Machine-learning estimates, not calculations

Q: What does ML-r²SCAN+rVV10 give for the fcc Ag(110)/B2 TbMg(100) interface?
A: The work of interfacial separation is 2.4 J m-2.

Q: What does ML-r²SCAN+rVV10 give for the trigonal Li2ZrF6(10-10)/rhombohedral KErTe2(10-14) interface?
A: The work of interfacial separation is 0.5 J m-2.

Task: estimate the ML-r²SCAN+rVV10 result for R-3m PtCoO2(0001) on Pnma BaCu2Se2(001) (remark: this method failed a lab check: work of separation).
Answer: work of interfacial separation 3.3 J m-2

Q: What does ML-r²SCAN+rVV10 give for the tetragonal Y2BiO2(103)/trigonal La2O3(01-11) interface (remark: this method failed a lab check: work of separation)?
A: The work of interfacial separation is 1.1 J m-2.

Task: estimate the ML-r²SCAN+rVV10 result for the Hf(0001)/Li3PO4(010) interface (remark: this method failed a lab check: a work of adhesion's change between two substrates).
Answer: work of separation (WoS) 0.8 J m-2

Q: What does ML-r²SCAN+rVV10 give for the β-Ta2N(0001)/orthorhombic PtF4(010) interface (remark: this method failed a lab check: work of separation)?
A: The work of interfacial separation is 6.6 J m-2.

Task: estimate the ML-r²SCAN+rVV10 result for Pnnm PtGe2(110) on Fm-3m LiH(100) (remark: this method failed a lab check: work of separation).
Answer: work of interfacial separation 0.4 J m-2

Q: What does ML-r²SCAN+rVV10 give for the rhombohedral NiS(02-21)/cubic ScPt(110) interface?
A: The work of interfacial separation is 2.5 J m-2.

Q: What does ML-r²SCAN+rVV10 give for the V(110)/Mg-terminated MgB2(0001) interface (remark: this method has passed no lab check, and failed one on pairs that react)?
A: The work of separation (WoS) is 2.9 J m-2.

Task: estimate the ML-r²SCAN+rVV10 result for the delafossite PtCoO2(11-20)/orthorhombic NiSi(111) interface.
Answer: work of interfacial separation 3 J m-2

Task: estimate the ML-r²SCAN+rVV10 result for Cmcm ScGe(001) on Pm-3m VRh3(100).
Answer: work of interfacial separation 3.6 J m-2

Q: What does ML-r²SCAN+rVV10 give for P-6m2 LiPd(10-10) on Cmcm Zr3AlN(001)?
A: The work of interfacial separation is 3.4 J m-2.